In0.3125Al0.6875N/Al0.5Ga0.5N on Al0.625Ga0.375N(0001)
functional: ML-HSE06 + SOC
remark: this method failed a lab check
barrier height for holes going from the first layer to the second layer: 0.4 eV